Compound & Symmetry & Case & Functional & Ionization potential (IP) [eV] \\
\hline
Na4PbCl6 & Cmcm & (101) surface & ML-r2SCAN meta-GGA & 6.7 \\
Ca6TiH5N7O16 & P-1, no. 2 & (100)-oriented surface & ML-r2SCAN+rVV10 & 5.8 \\
CaY2O4 & P2_1/m, no. 11 & (010)-oriented surface & ML-r2SCAN+rVV10 & 5.0 \\
BeAl2GeN4 & Pmn2_1, no. 31 & (110)-oriented surface & ML-r2SCAN meta-GGA & 5.9 \\
K4CoIr3S8 & R-3m, no. 166 & (0001)-oriented surface & ML-r2SCAN meta-GGA & 1.3 \\
Gd2Pt2Se7 & Pnma, no. 62 & (100)-oriented surface & ML-r2SCAN meta-GGA & 5.3 \\
CsNbWO6 & P1, no. 1 & (-111)-oriented surface & ML-r2SCAN+D4 & 6.6 \\
CuHgBeGaS4 & P222_1, no. 17 & (120)-oriented surface & ML-r2SCAN+rVV10 & 5.5 \\
Pt2Lu2O7 & Fd-3m & (110) surface & ML-r2SCAN meta-GGA & 4.8 \\
Tl2CdSnSe4 & I-42m, no. 121 & (100)-oriented surface & ML-r2SCAN+rVV10 & 5.8 \\
NaC2N3 & P2_1/c, no. 14 & (001)-oriented surface & ML-r2SCAN+rVV10 & 6.3 \\
europium thioaluminate & Fddd, no. 70 & (112)-oriented surface & ML-r2SCAN+rVV10 & 3.9 \\